Provenance: each value below was estimated by a machine-learned model emulating the named method, and none was calculated or measured. Some random noise has been added.

As for the W(110)/rhombohedral perovskite-type LaAlO3(10-14) interface with 0.50 ML of S (remark: not checked against measurements), the relaxed separation energy per unit area with ML-r2SCAN comes out at 0.1 J/m2.
If ML-r2SCAN is used for the Gd3Si5 (AlB2 type with ordered vacancies)/Ge(111) heterointerface hosting substitutional Be (remark: an idealized interface), the resulting segregation energy (negative when the best interface site is more stable than a site inside the semiconductor) is -0.79 eV.
Applied to Bi(0001) on A-type sesquioxide-type La2O3(0001) with 3.3 atoms of O per square nanometre trapped beneath the film (remark: this method failed a lab check: a work of adhesion's change between two substrates), ML-r2SCAN+rVV10 gives the separation energy per unit area (after relaxation, impurity kept on the side that minimizes the energy) as 0.6 J/m².
ML-HSE06 predicts the defect-pair binding energy for Si with a substitutional Ba atom sitting right next to interstitial Li (remark: all defects neutral) to be 1.60 eV.
